# ML estimates for known or invented materials (not simulated directly)

With ML-r²SCAN with HSE06 band edges, we obtain for V on Mg's site in MgZrN2 in P4/nmm (remark: further charges may be stable) a (+/0) defect level above the top of the valence band of 1.65 eV.
Calculations on S on Se's site in ZnSbSe in C2 with ML-r²SCAN+rVV10 with HSE06 band edges (remark: further charges may be stable) yield a (+/0) defect level above the top of the valence band of 0.01 eV.
With ML-r²SCAN with HSE06 band edges, we obtain for a Be_B center in γ-elemental boron (remark: further charges may be stable) a (+/0) defect level above the top of the valence band of 0.73 eV.
Calculations on a Tm_Ca center in Rh2CaO4 in #88 with ML-DFT-HSE06 (remark: further charges may be stable; 4f levels left out) yield a (+/0) defect level above the top of the valence band of 2.35 eV.
Calculations on a Cl_O center in Mo2Pr2O9 in #2 with ML-DFT-HSE06 (remark: further charges may be stable; 4f levels left out) yield a (+/0) defect level above the top of the valence band of 3.27 eV.
With ML-r²SCAN with HSE06 band edges, we obtain for a F_Se center in Sr3SeO6 in #14 (remark: further charges may be stable) a (+/0) defect level above the top of the valence band of 1.49 eV.
Calculations on a Si_Ga center in GaBa2GeN in #11 with ML-DFT-HSE06 (remark: further charges may be stable) yield a (+/0) defect level above the top of the valence band of 0.36 eV.
Calculations on a Te_Ga center in Ga2TeS2 in #9 with ML-r²SCAN+rVV10 with HSE06 band edges (remark: further charges may be stable) yield a (+/0) defect level above the top of the valence band of 1.04 eV.
With ML-DFT-HSE06, we obtain for vanadium on the Y site in YBO2Se in #36 (remark: further charges may be stable) a (+/0) defect level above the top of the valence band of 0.07 eV.
Calculations on a V_O center in Al6Ba4O12Te in #2 with ML-DFT-HSE06 (remark: further charges may be stable) yield a (+/0) defect level above the top of the valence band of 1.61 eV.
With ML-DFT-r2SCAN, we obtain for a Zr_Al center in aluminium phosphide in #186 (remark: further charges may be stable) a (+/0) defect level above the top of the valence band of 1.67 eV.
Calculations on a V_S center in ordered BaTe0.5S0.5 in #166 with ML-r²SCAN+rVV10 with HSE06 band edges (remark: further charges may be stable) yield a (+/0) defect level above the top of the valence band of 2.31 eV.
Calculations on a Mg_i center in scandium sesquisulfide in #12 with ML-r²SCAN with HSE06 band edges (remark: further charges may be stable) yield a (+/0) defect level above the top of the valence band of 1.91 eV.
Calculations on C on O's site in WO3 in Pbcn with ML-r²SCAN with HSE06 band edges (remark: further charges may be stable) yield a (+/0) defect level above the top of the valence band of 2.77 eV.
With ML-DFT-HSE06, we obtain for a Ce_Zn center in Ga3ZnON3 in #1 (remark: further charges may be stable) a (+/0) defect level above the top of the valence band of 2.63 eV.
Calculations on a Te_As center in Ga2Ca5As6 in #55 with ML-r²SCAN with HSE06 band edges (remark: further charges may be stable) yield a (+/0) defect level above the top of the valence band of 0.56 eV.
Calculations on a F_O center in U3CaTl4O12 in #229 with ML-DD-RSH-CAM (remark: further charges may be stable) yield a (+/0) defect level above the top of the valence band of 2.03 eV.
With ML-DFT-HSE06, we obtain for a Ge_Ba center in ordered BaGe0.5Si0.5P2 in #82 (remark: further charges may be stable) a (+/0) defect level above the top of the valence band of 0.26 eV.
With ML-r²SCAN+rVV10 with HSE06 band edges, we obtain for a Zr_La center in LaCa3As3 in #198 (remark: further charges may be stable) a (+/0) defect level above the top of the valence band of 1.11 eV.
Calculations on vanadium on the Hf site in ordered Hf0.75Ti0.25O2 in #121 with ML-r²SCAN with HSE06 band edges (remark: further charges may be stable) yield a (+/0) defect level above the top of the valence band of 2.52 eV.
Calculations on F on O's site in PbSn3O8 in P2 with ML-DFT-HSE06 (remark: further charges may be stable) yield a (+/0) defect level above the top of the valence band of 2.26 eV.
Calculations on a F_S center in ordered SiSe0.5S1.5 in #8 with ML-r²SCAN+rVV10 with HSE06 band edges (remark: further charges may be stable) yield a (+/0) defect level above the top of the valence band of 1.29 eV.
Calculations on a Te_Cd center in Cd9Tl2Te11Se in #115 with ML-DFT-HSE06 (remark: further charges may be stable) yield a (+/0) defect level above the top of the valence band of 0.34 eV.
Calculations on a V_Se center in YNaSe2 in #166 with ML-DD-RSH-CAM (remark: further charges may be stable) yield a (+/0) defect level above the top of the valence band of 2.78 eV.
With ML-r²SCAN with HSE06 band edges, we obtain for a H_i center in rhodium(III) fluoride in #167 (remark: further charges may be stable) a (+/0) defect level above the top of the valence band of 2.20 eV.
With ML-DFT-HSE06, we obtain for P vacancy in Ba2CaP2 in Ibam (remark: further charges may be stable) a (+/0) defect level above the top of the valence band of 1.49 eV.
With ML-DFT-HSE06, we obtain for an Al_i center in AlMg3N3 in #176 (remark: further charges may be stable) a (+/0) defect level above the top of the valence band of 2.82 eV.
Calculations on a C_O center in Ag3NSeO3 in #161 with ML-r²SCAN with HSE06 band edges (remark: further charges may be stable) yield a (+/0) defect level above the top of the valence band of 0.83 eV.
Calculations on a H_i center in In2AgPSe2 in #119 with ML-DFT-HSE06 (remark: further charges may be stable) yield a (+/0) defect level above the top of the valence band of 0.88 eV.
With ML-DD-RSH-CAM, we obtain for a Zr_Y center in ScY3O6 in #206 (remark: further charges may be stable) a (+/0) defect level above the top of the valence band of 5.95 eV.
Calculations on an Al_Mg center in magnesium tin nitride in #33 with ML-r²SCAN with HSE06 band edges (remark: further charges may be stable) yield a (+/0) defect level above the top of the valence band of 2.25 eV.
Calculations on a W_P center in LaSiP3 in #14 with ML-DFT-HSE06 (remark: further charges may be stable) yield a (+/0) defect level above the top of the valence band of 0.63 eV.